Calculated results with some random noise added

Within approximate HSE06 hybrid DFT, F at an interstitial site complexed with a substitutional S impurity at the O site in monoclinic hafnium(IV) oxide (P2_1/c) (remark: S_O–F_i can rearrange into a lower defect) is found to have a (+1/-1) thermodynamic transition level above the valence band edge of 2.78 eV.